Predictions of a model fitted to DFT (not simulated directly)

formula  theory  remark  interface separation energy [J/m²]
La(0001) [P6_3/mmc]/W(110) [Im-3m] interface  ML-r2SCAN+rVV10  this method failed a lab check  3.2
Bi(01-12) [R-3m]/SrIn2P2(0001) [P6_3/mmc] interface  ML-r2SCAN+rVV10  this method failed a lab check  1.1
ZnSnSb2(110) [I-42d]/YF3(111) [Pnma] interface  ML-r2SCAN+rVV10  this method failed a lab check  0.4
P6/mmm MgB2(10-11) on I4/mmm HfH2(101)  ML-r2SCAN+rVV10  this method failed a lab check  2.4
Na(110) [Im-3m]/As(0001) [R-3m] interface, coincidence cell 2  ML-r2SCAN+rVV10  this method failed a lab check  0.7
LiCl(100) [Fm-3m]/Al2O3(01-12) [R-3c] interface  ML-r2SCAN+rVV10  this method failed a lab check  0.9
CoPt(001) [P4/mmm]/BAs(110) [F-43m] interface  ML-r2SCAN+rVV10  this method failed a lab check  2.9
MoB(001) [I4_1/amd]/HfS3(001) [P2_1/m] interface, coincidence cell 2  ML-r2SCAN+rVV10  this method failed a lab check  1.0